Provenance: each value below was estimated by a machine-learned model emulating the named method, and none was calculated or measured. Some random noise has been added.

Going by estimated r2SCAN meta-GGA, the relaxed work of separation (impurity left on the energetically preferred surface) for the interface between Ta(110) and rhombohedral trifluoride-structured AlF<sub>3</sub>(10-10) containing C at a coverage of 0.94 ML (remark: not checked against measurements) should be about 1.00 J m-2.
Checked the estimated r2SCAN meta-GGA interfacial work of separation for a layer of Tl(0001) on a substrate of B-terminated aluminium diboride-structured TaB<sub>2</sub>(0001) with 4.0e14 atoms/cm² of P sandwiched between them (remark: not checked against measurements) and got about 0.9 J m-2.
Here the relaxed separation energy per unit area for an interface holding S impurities at 5.3e14 cm⁻² between TiN(001) and fluorite-structured ThO<sub>2</sub>(111) (remark: this method failed a lab check: a work of adhesion's change between two substrates) is given by estimated r²SCAN+rVV10 as about 0.53 J m-2.
For the Ir(111)/Pt-terminated delafossite-structured PtCoO<sub>2</sub>(0001) boundary decorated with F at a dose of 1.0e15 cm^-2 (remark: not checked against measurements), the relaxed interfacial work of separation expected from estimated r2SCAN meta-GGA is about 1.5 J m-2.
Going by estimated r2SCAN meta-GGA, the interfacial work of separation (both surfaces relaxed, impurity retained by the one that binds it more strongly) for Ru(0001) deposited over Cr at an areal density of 6.6 nm^-2 on matlockite-structured BiOCl(001) (remark: not checked against measurements) should be 1.0 J m-2.
When an interface holding 13.7 H atoms per square nanometre between Zn(0001) and C-terminated tungsten carbide-structured WC(0001) (remark: not checked against measurements) is treated with estimated r2SCAN meta-GGA, the work of separation (relaxed, with the impurity staying on whichever surface gives the lower energy) is 0.1 J m-2.
Evaluating the interfacial work of separation (both surfaces relaxed, impurity retained by the one that binds it more strongly) for the Cu(001)/α-MoB-structured MoB(112) stack with Ti impurities at 3.9e14 cm⁻² between the layers (remark: not checked against measurements) with estimated r2SCAN meta-GGA gives about 3.57 J m-2.
Estimated r²SCAN+rVV10 | Ca(111) on FeB-structured TiSi(210) with 1.3e15 atoms/cm² of Al where the two meet (remark: this method has passed no lab check, and failed one on pairs that react) | relaxed work of separation (cost per unit area of detaching the film, with the impurity on the more favourable face) | 2.2 J m-2
With the estimated r2SCAN meta-GGA functional, the film-substrate work of separation (including relaxation, with the impurity remaining on the surface where it is more stable) for Au(111) on monoclinic tungsten trioxide-structured WO<sub>3</sub>(001) with F at 0.60 monolayer coverage where the two meet (remark: not checked against measurements) works out to 0.31 J m-2.
When Zn(0001) on Al<sub>2</sub>O<sub>3</sub>(0001) (corundum type) with S at a coverage of 3/4 ML trapped beneath the film (remark: this method failed a lab check: a work of adhesion's change between two substrates) is treated with estimated r²SCAN+rVV10, the relaxed adhesion energy (work per area to split the interface, minimized over which surface keeps the impurity) is about 1.1 J m-2.
Here the work of separation for Mo(110) deposited over Cl at a coverage of 0.83 ML on V-terminated A15-structured V<sub>3</sub>Si(001) (remark: this method has passed no lab check, and failed one on pairs that react) is given by estimated r²SCAN+rVV10 as 1.8 J m-2.
We consider a layer of NiAl(110) on a substrate of N-terminated TaN(10-12) (tungsten carbide type) with 7.3 atoms/nm² of Cl sandwiched between them (remark: not checked against measurements), for which the estimated r2SCAN meta-GGA work of separation is 0.46 J m-2.
In this work, the relaxed work of adhesion for Cu(111)/orthorhombic perovskite-structured LaGaO<sub>3</sub>(100) with 8.6 atoms of B per square nanometre between film and substrate (remark: not checked against measurements) at the estimated r2SCAN meta-GGA level is 1.5 J m-2.
According to estimated r2SCAN meta-GGA, the work of separation (relaxed, with the impurity staying on whichever surface gives the lower energy) for the Rh(111)/FeSi-structured CoSi(001) stack with 1.4e15 N atoms per square centimetre between the layers (remark: not checked against measurements) equals about 0.7 J m-2.
